Machine-learning estimates, not calculations

Cs(100) (Im-3m) grown on ScAuSn(100) (F-43m) by ML-predicted r²SCAN+rVV10 (remark: this method failed a lab check: work of separation) => work per unit area to separate the interface into two free surfaces 1 J/m²